{"formula": "interface of Al0.4375Ga0.5625As0.6875P0.3125 with AlGaP (Al content 93.75%) grown on Ge(110)", "xc": "ML-HSE06 with spin–orbit coupling", "remark": "this method failed a lab check", "CBM of Al0.9375Ga0.0625P relative to Al0.4375Ga0.5625As0.6875P0.3125 [eV]": -0.46}